Rough figures, taken from calculations and perturbed at random.

For the (F_O–F_O) defect complex in α-Al2O3, the approximate hybrid DFT (HSE06) association energy for F_O⁻¹ + F_O⁺¹ -> (F_O–F_O)⁰ (energy released on pairing) is about 1.50 eV.
Going by approximate hybrid DFT (HSE06), the association energy for Zr_Ga⁺¹ + V_Ga⁻¹ -> (Zr_Ga–V_Ga)⁰ (energy released on pairing) for Zr on Ga's site next to a vacancy of Ga in beta-Ga2O3 (C2/m) (remark: Zr_Ga–v_Ga can rearrange into a lower defect; v_Ga can rearrange into a lower defect) should be about 0.62 eV.
The approximate hybrid DFT (HSE06) value of the association energy for n-type limit, E_F = E_c (energy released on pairing) for the (Mg_In–Mg_In) defect complex in cubic In2O3 is -0.6 eV.
[approximate hybrid DFT (HSE06)] The association energy for n-type limit, E_F = E_c (energy released on pairing) for the (F_O–N_i) defect complex in monoclinic HfO2 (remark: F_O–N_i(-2) can rearrange into a lower defect; F_O–N_i can rearrange into a lower defect; N_i(-3) can rearrange into a lower defect; the host may rearrange around N_i(-3); N_i can rearrange into a lower defect) is 1.10 eV.
For the association energy for Si_In⁺¹ + Si_In⁺¹ -> (Si_In–Si_In)⁺² (energy released on pairing) of the (Si_In–Si_In) defect complex in InP (indium phosphide), approximate DFT (r2SCAN) yields about -0.35 eV.
We consider the (V_In–H_i) defect complex in InGaZnO4 (indium gallium zinc oxide) (P2/m, alloy with ordered site occupancy), for which the approximate hybrid DFT (HSE06) association energy for E_F = E_v + E_g/2 (energy released on pairing) is about 2.78 eV.
The association energy for n-type limit, E_F = E_c (energy released on pairing) that approximate hybrid DFT (HSE06) assigns to Al on Zr's site next to Sr on Hf's site in HfZrO4 (Pc, an ordered alloy) is about 0.27 eV.
Here the association energy for N_O⁺² + Ti_Hf⁰ -> (N_O–Ti_Hf)⁺² (energy released on pairing) for the (N_O–Ti_Hf) defect complex in monoclinic HfO2 is given by approximate PBE0 as 0.35 eV.
Going by approximate hybrid DFT (HSE06), the association energy for P_Si⁺¹ + O_i⁻¹ -> (P_Si–O_i)⁰ (energy released on pairing) for the (P_Si–O_i) defect complex in quartz (SiO2) (P3221) should be about 1.40 eV.
For O on Se's site next to Ta on W's site in 2H-WSe2 (P63/mmc), the association energy for O_Se⁰ + Ta_W⁻¹ -> (O_Se–Ta_W)⁻¹ (energy released on pairing) expected from approximate DFT (r2SCAN) is 0.46 eV.
For the (Si_Ge–V_O) defect complex in rutile GeO2 (P42/mnm), the association energy for Si_Ge⁰ + V_O⁰ -> (Si_Ge–V_O)⁰ (energy released on pairing) at the approximate PBE0 level of theory is 0.4 eV.
With approximate DFT (r2SCAN), the association energy for Cd_In⁻¹ + Cd_In⁻¹ -> (Cd_In–Cd_In)⁻² (energy released on pairing) for the (Cd_In–Cd_In) defect complex in InP (indium phosphide) is -0.57 eV.
Here the association energy for La_Hf⁻¹ + La_Hf⁻¹ -> (La_Hf–La_Hf)⁻² (energy released on pairing) for the (La_Hf–La_Hf) defect complex in ordered Hf0.5Zr0.5O2 (Pc, alloy with ordered site occupancy) (remark: La_Hf–La_Hf(-2) can rearrange into a lower defect; La_Hf–La_Hf can rearrange into a lower defect) is given by approximate PBE0 as about -0.62 eV.
Within approximate hybrid DFT (HSE06), the association energy for O_F⁰ + O_F⁰ -> (O_F–O_F)⁰ (energy released on pairing) for O on F's site next to O on F's site in CaF2 (Fm-3m) comes to about 1.4 eV.
We consider the (P_Ge–O_i) defect complex in zinc-blende Si0.5Ge0.5 (alloy with ordered site occupancy), for which the approximate DFT (r2SCAN) association energy for P_Ge⁺¹ + O_i⁰ -> (P_Ge–O_i)⁺¹ (energy released on pairing) is about 0.57 eV.
